Predictions of a model fitted to DFT for known or invented materials (not simulated directly)

With ML-r2SCAN, we obtain for a-Si0.55La0.32Ta0.13O1.905 (remark: a learned potential made the glass) a predicted band gap (tail states included) of 4.30 eV.

With ML-r2SCAN+D3, we obtain for amorphous Si37Ga15Se48 (remark: a learned potential made the glass) a predicted bandgap energy with band tails omitted of 1.82 eV.

Calculations on amorphous Si57Y33Ti10 oxide with ML-HSE06 (remark: a learned potential made the glass) yield a predicted band gap (tail states included) of 4.77 eV.

Calculations on a-SiTaYOxNy (Si:Ta:Y = 81:16:3, O:N = 63:37) with ML-HSE06 (remark: a learned potential made the glass) yield a predicted band gap (tail states included) of 3.39 eV.

Calculations on a-Si0.17Sb0.19Te0.64 with ML-HSE06 (remark: a learned potential made the glass) yield a predicted bandgap energy with band tails omitted of 1.52 eV.

Calculations on a-SiSrOxNy (Si:Sr = 50:50, O:N = 66:34) with ML-r2SCAN (remark: a learned potential made the glass) yield a predicted band gap (tail states included) of 2.79 eV.

Calculations on a-Mg0.51La0.27Si0.22O1.355 with ML-HSE06 (remark: a learned potential made the glass) yield a predicted band gap (tail states included) of 5.17 eV.

Calculations on a-Ge0.17Sb0.18Te0.65 with ML-r2SCAN+D3 (remark: a learned potential made the glass) yield a predicted bandgap energy with band tails omitted of 0.93 eV.

With ML-r2SCAN+D3, we obtain for a-Si0.13Sb0.08Se0.79 (remark: a learned potential made the glass) a predicted bandgap energy with band tails omitted of 1.61 eV.

With ML-r2SCAN+D3, we obtain for a-Ge0.24Si0.25Sb0.31S0.2 (remark: a learned potential made the glass) a predicted bandgap energy with band tails omitted of 1.23 eV.

Calculations on a-Si0.62Sc0.21Y0.12Al0.05O1.81 with ML-HSE06 (remark: a learned potential made the glass) yield a predicted band gap (tail states included) of 5.74 eV.

Calculations on a-Ga0.18Ge0.21S0.61 with ML-r2SCAN+D3 (remark: a learned potential made the glass) yield a predicted bandgap energy with band tails omitted of 2.24 eV.